# Neural-network predictions for known or invented materials (not simulated directly)

Crystal & Symmetry & System & Functional & Result \\
\hline
barium yttrium indium sulfide (BaYIn₂S₄) & P2/m & - & ML-r²SCAN & bulk modulus (K) 47 GPa \\
Zr₂Ni₇Sb₂Ir & P6₃mc & neutral vacant zirconium site, in the zirconium-rich limit & ML-r²SCAN & formation energy without structural relaxation 4.19 eV \\
ZrHfGe & P4/nmm & - & ML-r²SCAN & elastic stiffness C12 129 GPa \\
Na2Nb2In4Ge2SeS13 & P-1 & - & ML-r2SCAN+SOC & hole-band spin splitting 0.00 meV \\